Machine-learning estimates, not calculations

We ran ML-r2SCAN+rVV10 on Pd(001) on Mo-ended MoB2(0001) (rhombohedral MoB2 structure) (remark: this method has passed no lab check, and failed one on pairs that react) and found that its work of separation is 5.04 J/m².

When Pbam Ru5Si3(100) on Pm-3m TiRe(100) is calculated with ML-r2SCAN+rVV10, the work of separation is 5.81 J/m².

When a hexagonal Pt2Ge(10-10)/tetragonal Ti2N(111) junction is calculated with ML-r2SCAN+rVV10, the work of separation is 4.37 J/m².

When a trigonal BaMg2Bi2(0001)/orthorhombic Sc2Te3(001) junction is calculated with ML-r2SCAN+rVV10, the work of separation is 0.56 J/m².

When Zr(0001)/MgF2(101) is calculated with ML-r2SCAN+rVV10 (remark: this method failed a lab check: a work of adhesion's change between two substrates), the work of separation is 1.17 J/m².

We ran ML-r2SCAN+rVV10 on Ga(010)/Pb-terminated PbTiO3(100) (remark: this method failed a lab check: a work of adhesion's change between two substrates) and found that its work of separation is 0.55 J/m².

When a B2 YAg(110)/delafossite PtCoO2(01-12) junction is calculated with ML-r2SCAN+rVV10, the work of separation is 3.31 J/m².

When a rhombohedral InSe(0001)/cubic SrF2(111) junction is calculated with ML-r2SCAN+rVV10, the work of separation is 0.31 J/m².

When Re(0001)/4H-type SiC(10−10) is calculated with ML-r2SCAN+rVV10 (remark: this method failed its lab check), the work of separation is 3.62 J/m².

We ran ML-r2SCAN+rVV10 on a tetragonal TiAl(001)/trigonal MgI2(0001) junction (remark: this method failed a lab check: work of separation) and found that its work of separation is 0.42 J/m².

We ran ML-r2SCAN+rVV10 on P63/mmc WS2(0001) on P63/mmc LiO(0001) and found that its work of separation is 0.46 J/m².

When RuAl(110)/WO2(111) is calculated with ML-r2SCAN+rVV10 (remark: this method has passed no lab check, and failed one on pairs that react), the work of separation is 2.29 J/m².

We ran ML-r2SCAN+rVV10 on Pa-3 PdAs2(110) on P-6m2 WN(10-12) and found that its work of separation is 3.22 J/m².

When Fm-3m Yb(110) on Pmmn Cu3Sn(100) is calculated with ML-r2SCAN+rVV10, the work of separation is 2.05 J/m².

We ran ML-r2SCAN+rVV10 on Fd-3m LaMg2(100) on Im-3m Nb(100) and found that its work of separation is 2.47 J/m².

We ran ML-r2SCAN+rVV10 on a rutile IrO2(101)/trigonal Ta2C(0001) junction and found that its work of separation is 5.88 J/m².

When a tetragonal Nb4O5(100)/tetragonal Mo5Si3(110) junction is calculated with ML-r2SCAN+rVV10, the work of separation is 3.71 J/m².

When an orthorhombic NiGe(001)/hexagonal Ta5N6(10-10) junction is calculated with ML-r2SCAN+rVV10, the work of separation is 2.96 J/m².

When a fcc Pd(111)/fergusonite GdNbO4(010) junction is calculated with ML-r2SCAN+rVV10 (remark: this method failed a lab check: work of separation), the work of separation is 0.86 J/m².

We ran ML-r2SCAN+rVV10 on a scheelite-type HfGeO4(001)/tetragonal ZrO2(100) junction and found that its work of separation is 2.5 J/m².

When a tetragonal Hf5Te4(100)/C15 YPt2(110) junction is calculated with ML-r2SCAN+rVV10, the work of separation is 1.48 J/m².

We ran ML-r2SCAN+rVV10 on Pm-3m TbHg(100) on I4/mmm TiAl3(112) and found that its work of separation is 2.63 J/m².

When Sc(0001) on N-ended TaN(11−21) (ε-TaN structure) is calculated with ML-r2SCAN+rVV10 (remark: this method has passed no lab check, and failed one on pairs that react), the work of separation is 4.47 J/m².

We ran ML-r2SCAN+rVV10 on CuAu(101) on Nb-ended NbB2(0001) (aluminium diboride structure) (remark: this method has passed no lab check, and failed one on pairs that react) and found that its work of separation is 4.02 J/m².